{"formula": "Li3CuSr2F2", "sg": "P21/m", "case": "(20-1) surface", "xc": "ML-r²SCAN+rVV10", "surface energy [J/m²]": 0.56}
{"formula": "Ba3SnTe4", "sg": "Pmmm", "case": "(001) surface", "xc": "ML-r²SCAN+rVV10", "surface energy [J/m²]": 0.37}
{"formula": "hexagonal B6 Ga1 Ti4", "sg": "No. 187", "case": "(0001) facet", "xc": "ML-r2SCAN", "surface energy [J/m²]": 2.34}
{"formula": "tetragonal ordered Sr2Sb0.5As0.5", "sg": "No. 123", "case": "(221) facet", "xc": "ML-r²SCAN+rVV10", "surface energy [J/m²]": 0.53}
{"formula": "tetragonal O14 Sb5 Sc1", "sg": "No. 139", "case": "(110) facet", "xc": "ML-r2SCAN", "surface energy [J/m²]": 1.26}
{"formula": "BaRh2", "sg": "P6/mmm", "case": "(11-22) surface", "xc": "ML-r2SCAN", "surface energy [J/m²]": 0.94}
{"formula": "Zn6Cd2Hg4Te7S5", "sg": "Pm", "case": "(100) surface", "xc": "ML-r2SCAN", "surface energy [J/m²]": 0.25}
{"formula": "orthorhombic Li1 N3 Ti2", "sg": "No. 71", "case": "(130) facet", "xc": "ML-r2SCAN", "surface energy [J/m²]": 1.16}
{"formula": "MgH", "sg": "Fm-3m", "case": "(211) surface", "xc": "ML-r2SCAN", "surface energy [J/m²]": 0.62}
{"formula": "rhombohedral cesium calcium chloride", "sg": "No. 161", "case": "(11-23) facet", "xc": "ML-r²SCAN+rVV10", "surface energy [J/m²]": 0.41}
{"formula": "orthorhombic Mg1 Se3", "sg": "No. 63", "case": "(010) facet", "xc": "ML-r²SCAN+rVV10", "surface energy [J/m²]": 0.19}
{"formula": "Bi5PS6", "sg": "C2/m", "case": "(20-1) surface", "xc": "ML-r2SCAN", "surface energy [J/m²]": 0.20}
{"formula": "tetragonal Ga1 Hf1 Ru1 Sc1", "sg": "No. 99", "case": "(001) facet", "xc": "ML-r2SCAN", "surface energy [J/m²]": 1.59}
{"formula": "Co2PGa4", "sg": "I4/mmm", "case": "(210) surface", "xc": "ML-r2SCAN", "surface energy [J/m²]": 1.08}
{"formula": "tetragonal Al11 B1 Mg4 N20 Si4", "sg": "No. 119", "case": "(100) facet", "xc": "ML-r2SCAN", "surface energy [J/m²]": 2.43}
{"formula": "rhombohedral Cs1 S2 Yb1", "sg": "No. 166", "case": "(11-20) facet", "xc": "ML-r2SCAN", "surface energy [J/m²]": 0.44}